Properties predicted by machine learning for real and hypothetical materials (not first-principles results)

Fluorine replacing sulfur in BaTeS3 (#62) was studied in ML-r2SCAN+rVV10 with HSE06 band edges (remark: further charges may be stable), where its transition level ε(0/1-) measured from the VBM equals 1.48 eV.
Within ML-r²SCAN, CsSi3NF18 (#14) is found to have a static dielectric constant of 3.94.